Q: What does ML-HSE06 give for zirconium vanadium oxide (ZrVO₄) (space group P2₁/c)?
A: The predicted E_gap is 2.35 eV.

Q: What does ML-r2SCAN+rVV10 with HSE06 band edges give for a CoSi₂(110) contact to 1L SnSe₂ (remark: this method failed a lab check)?
A: The Ec − EF at the interface is 0.29 eV.

Task: estimate the ML-HSE06 result for titanium plutonium bromide (TiPuBr₄) (space group C2/m).
Answer: predicted E_gap 0.96 eV

Q: What does ML-r2SCAN give for the (10-2) surface of MoSi (space group P21/m)?
A: The surface energy σ is 2.39 J m-2.

Q: What does ML-r2SCAN give for intermetallic Mg₂TiIr₂ (space group Cmmm)?
A: The ωp is 4.06 eV.

Task: estimate the ML-r2SCANh result for bismuth magnesium zirconium oxide (Bi₂MgZrO₆) (space group R3).
Answer: static k value 35.4

Task: estimate the ML-r2SCAN result for intermetallic MgAuZn (space group P-62m).
Answer: heat of formation -0.40 eV/atom

Q: What does ML-r2SCAN give for calcium-titanium-magnesium metallic glass (68 at.% Ca, 16 at.% Ti and 16 at.% Mg) (remark: a learned potential made the glass)?
A: The energy of formation from the elements is 0.14 eV/atom.

Q: What does ML-r2SCAN give for Ca2HfO4 (space group Pnma)?
A: The isotopically pure average lattice thermal conductivity at room temperature (r2SCAN, BTE) is 6.2 W/m·K.

Q: What does ML-RPBE give for the (101) face of iron platinum phosphide (Fe₃PtP₄) (space group Pm)?
A: The N adsorption energy (RPBE) is 0.45 eV.

Q: What does ML-r2SCAN give for Gd2Ge2O7 (space group P21/c)?
A: The high-frequency dielectric constant ε∞ is 3.53.

Task: estimate the ML-r2SCAN result for SrSO₄ (strontium sulfate) (space group Cmcm) (absolute temperature 300 K).
Answer: isotope-pure lattice thermal conductivity (LTC) 3.12 W/m·K

Q: What does ML-r2SCAN give for the (103) face of intermetallic Hf₃Ag₄Cu₄ (space group Immm)?
A: The surface energy σ is 1.53 J m-2.

Task: estimate the ML-r2SCAN result for a crystalline Hf₃PtC₄/Al₂O₃ gate stack (remark: a learned potential made the glass).
Answer: work of adhesion Wad for rigid separation 1.53 J m-2

Q: What does ML-r2SCAN give for Y12Bi3AsO28 (space group C2/m) (at 300 K)?
A: The isotope-pure lattice thermal conductivity (LTC) is 5.1 W/m·K.

Task: estimate the ML-RPBE result for the (10-11) face of GeVO₂ (space group R-3m).
Answer: energy of adsorption of OH (GGA-RPBE) -0.46 eV